# Neural-network predictions for materials that may not exist

C5H22B11NSn (space group P-1) was studied in ML-r2SCAN+rVV10, where its density of states effective mass for electrons equals 7.1 m0. Zn5HgS6 (space group C2/m) (at 300 K) was studied in ML-r2SCAN, where its lattice component of thermal diffusivity equals 0.67 mm²/s. Within ML-r2SCAN+rVV10 with HSE06 band edges, an orthorhombic MoO3 (100)/tetragonal SnO2 (100) junction is found to have a barrier height for electrons going from SnO2 to MoO3 of -0.31 eV. Within ML-r2SCAN, the strontium zirconium vanadium oxide SrZrV2O8 (space group C2/m) is found to have a volume magnetization μ0M of 0.014 T.